Estimates for ideal, clean interfaces

Task: estimate the ML-r²SCAN+rVV10 result for LuRh₂ (110) on a bcc W (110) substrate.
Answer: interface separation energy 4.83 J/m²

Task: estimate the ML-r²SCAN+rVV10 result for LaCuO₂ (011̄2) on a GaAs (110) substrate.
Answer: interface separation energy 0.66 J/m²

Task: estimate the ML-r²SCAN+rVV10 result for a film of CuPd (110) on Ta₂C (0001) (remark: this method has passed no lab check, and failed one on pairs that react).
Answer: work of interfacial separation per unit area 4.95 J/m²

Q: What does ML-r²SCAN+rVV10 give for hexagonal BN (0001) on a MgBe₂N₂ (0001) substrate?
A: The interface separation energy is 0.29 J/m².

Task: estimate the ML-r²SCAN+rVV10 result for NbTe₄ (110) on a Nb (110) substrate.
Answer: interface separation energy 2.39 J/m²

Q: What does ML-r²SCAN+rVV10 give for Y₃Ge₅ (001) on a NbP (001) substrate?
A: The interface separation energy is 3.22 J/m².

Task: estimate the ML-r²SCAN+rVV10 result for Fm-3m SrCl2(110) on I-42m Cu2HgSiTe4(110).
Answer: interface separation energy 0.38 J/m²

Q: What does ML-r²SCAN+rVV10 give for Im-3m Mo(100) on Fm-3m Rb2O(111) (remark: this method failed a lab check: work of separation)?
A: The interface separation energy is 0.47 J/m².